Machine-learning estimates, not calculations

{"formula": "InP (indium monophosphide)", "case": "Ge_In-Ti_In associate", "xc": "ML-estimated HSE", "pairing energy (positive if bound) for Ge_In^{•} + Ti_In^{•} ⇌ (Ge_In-Ti_In)^{••} [eV]": -0.29}
{"formula": "cubic scandium sesquioxide", "sg": "#206", "case": "F_i-Li_i associate", "xc": "ML-predicted HSE", "pairing energy (positive if bound) for F_i′ + Li_i^{•} ⇌ (F_i-Li_i)^{×} [eV]": 0.63}